# Neural-network predictions for known or invented materials

orthorhombic CdSnSe₂ in Pnma; ML-hybrid DFT (HSE06); predicted band gap 1.57 eV